Learned estimates of DFT results for known or invented materials:

Q: What does ML-r²SCAN+rVV10 with HSE06 band edges give for the Al(111)/ZrO2(−111) (baddeleyite structure) interface?
A: The electron barrier is 1.10 eV.